Estimated by a model fitted to DFT

ML-estimated HSE06 predicts that an aluminum-for-gallium substitution neighboring cobalt at an interstitial site in wurtzite gallium nitride has an association energy (Al<sub>Ga</sub><sup>0</sup> + Co<sub>i</sub><sup>2+</sup> → (Al<sub>Ga</sub>–Co<sub>i</sub>)<sup>2+</sup>, energy cost of separating the pair) of -0.01 eV.

estimated HSE06 predicts that a germanium-for-zinc substitution neighboring a vacancy on the zinc sublattice in IGZO (InGaZnO<sub>4</sub>) (P2/m) (an ordered alloy) (remark: shallow levels aren't counted) has a (2+/+) double donor level above the valence band of 0.54 eV.

ML-predicted HSE06 predicts that antisite indium on the oxygen sublattice neighboring a lithium-for-indium substitution in bixbyite indium oxide has an association energy (neutral pair from neutral constituents, energy cost of separating the pair) of 5.58 eV.

ML-estimated r2SCAN predicts that antimony diffusing interstitially in fluorite-type calcium fluoride (Fm-3m) (net charge +5) has a migration barrier of 3.21 eV.